{"compound": "Ba₃Se₂S", "space_group": "Immm", "method": "ML-r²SCAN+rVV10", "mh [mₑ]": 0.82}